# Output of a DFT surrogate for materials that may not exist (not calculations)

tetragonal Ti$_2$H$_2$S in I4mm by ML-r2SCAN -> electron-phonon resistivity at 300 K 30.1 μΩ cm